The numbers that follow are not calculations or measurements: all are machine-learned estimates of what the specified method would give. Some random noise has been added.

We report the ML-HSE06 pair stabilization energy (energy saved by combining two neutral defects into a neutral complex) for SiGe, ordered as zinc blende (the real alloy is random) containing C at an interstitial site and substitutional Al on the Ge site as nearest neighbours as 1.8 eV.
The minimum segregation energy (interface minus semiconductor interior, at the most favourable site) for PdH on Si(111) with an interstitial W atom at the interface (remark: an idealized interface), according to ML-r2SCAN, is -2.0 eV.
The ML-HSE06 number for the pair binding energy of the first-neighbour pair formed by substitutional H and the Nb_i defect in silicon (remark: all defects neutral) is about 3.05 eV.
Applied to the Mo(110)/Co-ended CoSi(111) (FeSi structure) interface with a sheet density of 2.0e14 N atoms per cm² (remark: not checked against measurements), ML-r2SCAN gives the interfacial work of separation (both surfaces relaxed, impurity retained by the one that binds it more strongly) as 3.3 J/m2.
Question: For an overlayer of Sb(0001) on ZrO2-ended cubic perovskite-type BaZrO3(001) with Cl impurities at 6.5e14 cm⁻² at the buried interface (remark: not checked against measurements), what is the separation energy per unit area (after relaxation, impurity kept on the side that minimizes the energy) in ML-r2SCAN? Answer: 0.4 J/m2.
As for the Cr_i defect at the boundary between Si(001) and a film of LaC2 (remark: an idealized interface), the segregation energy per atom (most stable interface position minus a position inside the semiconductor) with ML-r2SCAN comes out at about -1.8 eV.
Checked the ML-r2SCAN relaxed film-substrate work of separation for Pt(001) bonded to C54-type TiSi2(001) with O at 1/3 monolayer coverage in between (remark: not checked against measurements) and got 3.51 J/m2.
For the pair binding energy (energy of the isolated neutral defects minus that of the neutral pair) for the 1NN complex of B at a site normally held by Ge with the Cl interstitial in germanium, the ML-HSE06 value is 0.98 eV.
If you need the relaxed film-substrate work of separation for Al-ended 312 MAX-type Ti3AlC2(0001) coated with Ir(111), with O at 14.1 atoms per nm² at the boundary (remark: this method has passed no lab check, and failed one on pairs that react), ML-r2SCAN+rVV10 gives 3.37 J/m2.
This section concerns the Au(111)/WB(112) (α-MoB structure) boundary decorated with 4.3 atoms of F per square nanometre (remark: this method has passed no lab check, and failed one on pairs that react), whose relaxed adhesion energy (work per area to split the interface, minimized over which surface keeps the impurity) in ML-r2SCAN+rVV10 is 1.2 J/m2.
The relaxed adhesion energy (work per area to split the interface, minimized over which surface keeps the impurity) for Ir(001) on TiO2-ended cubic perovskite-type BaTiO3(001) with an amount of C equivalent to 0.67 ML between them (remark: this method failed a lab check: a work of adhesion's change between two substrates), according to ML-r2SCAN+rVV10, is 2.2 J/m2.
Property: interfacial work of separation (both surfaces relaxed, impurity retained by the one that binds it more strongly); system: GeO2(0001) (quartz structure) coated with Ru(0001), with H at 11.9 atoms per nm² at the boundary (remark: this method failed a lab check: a work of adhesion's change between two substrates); ML-r2SCAN+rVV10 value: 1.4 J/m2.
The table lists the ML-r2SCAN+rVV10 interfacial work of separation (both surfaces relaxed, impurity retained by the one that binds it more strongly) for Co(0001) in contact with Sr-ended SrHfO3(101) (orthorhombic perovskite structure) across an interface containing an amount of P equivalent to 0.14 ML (remark: this method failed a lab check: a work of adhesion's change between two substrates) as about 1.59 J/m².
System: the interface between Al3Sc(111) and molybdenum disilicide-type WSi2(001) containing 6.1e14 atoms/cm² of N (remark: this method has passed no lab check, and failed one on pairs that react); functional: ML-r2SCAN+rVV10; relaxed interfacial work of separation: about 2.6 J/m2.
Going by ML-r2SCAN, the separation energy per unit area (after relaxation, impurity kept on the side that minimizes the energy) for Pt(111) on ZnO(10-10) (wurtzite structure) with 2.0e14 atoms/cm² of B between them (remark: not checked against measurements) should be 2.10 J/m².
